## trigonal Fr2PdBr6 [P-31m]
ML-r²SCAN shifted to the HSE06 gap+SOC results
589 nm absorption coefficient due to k-conserving transitions: 11 per μm

## rhombohedral TlRbPb2Cl6 [R3]
ML-r²SCAN shifted to the HSE06 gap+SOC results
589 nm absorption coefficient due to k-conserving transitions: 0 per μm

## CsKWF6 [P1]
ML-r²SCAN+U shifted to the HSE06 gap results
589 nm absorption coefficient due to k-conserving transitions: 0 per μm

## monoclinic Ac2NiZrO6 [P2_1/c]
ML-r²SCAN shifted to the HSE06 gap results
589 nm absorption coefficient due to k-conserving transitions: 0 per μm

## Ag2HgSiTeS3 [Cm]
ML-r²SCAN shifted to the HSE06 gap results
589 nm absorption coefficient due to k-conserving transitions: 5 per μm

## monoclinic Sr2ScF8 [C2/m]
ML-r²SCAN shifted to the HSE06 gap results
589 nm absorption coefficient due to k-conserving transitions: 0 per μm

## rhombohedral KRb2UCl6 [R-3]
ML-r²SCAN+rVV10 shifted to the HSE06 gap results
589 nm absorption coefficient due to k-conserving transitions: 0 per μm

## rhombohedral CsPbSb [R3m]
ML-r²SCAN shifted to the HSE06 gap+SOC results
589 nm absorption coefficient due to k-conserving transitions: 33 per μm

## rhombohedral Rb2PoF6 [R-3m]
ML-r²SCAN shifted to the HSE06 gap results
589 nm absorption coefficient due to k-conserving transitions: 0 per μm

## Rb3Zn8Hg4As9 [R3c]
ML-r²SCAN shifted to the HSE06 gap results
589 nm absorption coefficient due to k-conserving transitions: 18 per μm

## Ba3GdTiSe6 [Pm]
ML-r²SCAN+rVV10 shifted to the HSE06 gap results
589 nm absorption coefficient due to k-conserving transitions: 2 per μm

## trigonal Cs3KAu6S5 [P31m]
ML-r²SCAN+rVV10 shifted to the HSE06 gap results
589 nm absorption coefficient due to k-conserving transitions: 0 per μm

## C8H12INO6 [P-1]
ML-r²SCAN+rVV10 shifted to the HSE06 gap results
589 nm absorption coefficient due to k-conserving transitions: 0 per μm

## monoclinic Li2AgLaI6 [C2]
ML-r²SCAN+rVV10 shifted to the HSE06 gap results
589 nm absorption coefficient due to k-conserving transitions: 0 per μm

## Mo3H16Cd2As2O14S3 [P-1]
ML-r²SCAN+rVV10 shifted to the HSE06 gap results
589 nm absorption coefficient due to k-conserving transitions: 0 per μm

## triclinic Mg3Fe8Cu2P6O28 [P1]
ML-r²SCAN+U shifted to the HSE06 gap results
589 nm absorption coefficient due to k-conserving transitions: 0 per μm

## GeH2Se [Pnna]
ML-r²SCAN+rVV10 shifted to the HSE06 gap results
589 nm absorption coefficient due to k-conserving transitions: 0 per μm

## rhombohedral In6MoO12 [R-3]
ML-r²SCAN shifted to the HSE06 gap results
589 nm absorption coefficient due to k-conserving transitions: 0 per μm

## rhombohedral AlSbO3 [R3m]
ML-r²SCAN shifted to the HSE06 gap results
589 nm absorption coefficient due to k-conserving transitions: 0 per μm

## cubic CsF3 [Im-3]
ML-r²SCAN shifted to the HSE06 gap results
589 nm absorption coefficient due to k-conserving transitions: 0 per μm

## K6IBr5 [C2/m]
ML-r²SCAN+rVV10 shifted to the HSE06 gap results
589 nm absorption coefficient due to k-conserving transitions: 0 per μm

## C6H5ClN6 [Pc]
ML-r²SCAN+rVV10 shifted to the HSE06 gap results
589 nm absorption coefficient due to k-conserving transitions: 0 per μm

## TbNbO4 [P2/c]
ML-r²SCAN+rVV10 shifted to the HSE06 gap results
589 nm absorption coefficient due to k-conserving transitions: 0 per μm

## Pb2CdO2IF [Cm]
ML-r²SCAN shifted to the HSE06 gap+SOC results
589 nm absorption coefficient due to k-conserving transitions: 0 per μm